a-Ge<sub>0.42</sub>Y<sub>0.35</sub>Ti<sub>0.23</sub>O<sub>1.419</sub>N<sub>0.27</sub> was studied in ML-r²SCAN with HSE06's shift (remark: a learned potential made the glass; this method failed a lab check), where its estimated Tauc optical gap equals 3.8 eV.